GeSe2 (germanium(IV) selenide) in #14, Sb-on-Ge substitution; ML-r²SCAN+rVV10 with HSE06 band edges (remark: further charges may be stable); transition level above valence band (+1/0): 1.12 eV
monolayer GeS on Ir(100); ML-r²SCAN+rVV10; unrelaxed work of separation: 3.47 J/m²
Fe2MoO5 in #62, neutral Mo vacancy, Mo-rich; ML-r²SCAN+U; defect formation energy: 5.08 eV
Hg4Cd4PoS7 in #216; ML-r²SCAN+rVV10; bulk modulus: 58 GPa
R3m MoS2(0001)/Pm-3m CsHgF3(100) junction, lattice match 3; ML-r²SCAN+rVV10 with HSE06 band edges; valence offset (film less substrate): 0.40 eV
diamond(110)–TiCu interface; ML-r²SCAN with HSE06 band edges (remark: this method failed a lab check); electron barrier: 4.34 eV
LiYS2 in #166, Y vacancy, in the growth that favours it most; ML-r²SCAN+rVV10 with HSE06 band edges (remark: further charges may be stable); formation energy with Fermi level in mid gap: 2.17 eV
InMoO6 in #3; ML-r²SCAN+D4 (remark: without LO-TO splitting); top optical phonon: 1022 cm⁻¹
LaRu3Se4ClO3 in #1; ML-DFT (r2SCAN); shear modulus: 46.8 GPa
amorphous Zr0.36Ca0.3Ta0.19Si0.15O1.795; ML-r²SCAN+rVV10 (remark: a learned potential made the glass); density: 4.94 g/cm³
LiGeTe in #1; ML-hybrid DFT (HSE06); estimated band gap: 0.59 eV
LaGa0.75Sc0.25O3–Ba0.5Pb0.5HfO3 heterointerface on SrSnO3(001); an ML model of a dielectric-dependent hybrid + SOC (remark: this method failed a lab check); electron barrier from the first layer into the second: -1.59 eV
Cmcm ZrSi2(010)/C2/m In2Si2O7(110) stack; ML-r²SCAN+rVV10 with HSE06 band edges (remark: this method failed a lab check); electron barrier: 0.37 eV
amorphous Sn83Ge9Zn8 oxide; ML-DFT (r2SCAN) (remark: a learned potential made the glass); static dielectric constant: 14.3
Ba4Sn3O10 in #15; ML-DFT (r2SCAN); electronic permittivity: 3.94
(101) Y2GaThN4H surface in #140; ML-DFT (r2SCAN); surface energy: 1.41 J/m²
SrAcGaS4 in P21/m; ML-r²SCAN+rVV10; mean electron mass: 0.58 electron masses
PbYAgS3 in #12; ML-DFT (r2SCAN); estimated band gap: 1.41 eV
Sr2NiGa7 in #115; ML-DFT (r2SCAN); estimated band gap: 0.00 eV
NiAs2 on AlSb(110); ML-DFT (r2SCAN); interface energy: 0.77 J/m²
HfO2 covered by Ni3Pt, with 7 interfacial O atoms per nm²; ML-DFT (r2SCAN) (remark: a learned potential made the glass); unrelaxed work of separation: 2.48 J/m²
Sr8Ca4Nb6O27 in #42, neutral O vacancy, O-rich; ML-DFT (r2SCAN); defect formation energy: 5.60 eV
GaP–AlAs heterointerface on GaAs0.4375P0.5625(001); ML-HSE06 + SOC (remark: this method failed a lab check); electron barrier from the first layer into the second: -0.24 eV
Ir(001) on SnO(001) (litharge structure); ML-r²SCAN+rVV10 with HSE06 band edges; electron barrier: 0.08 eV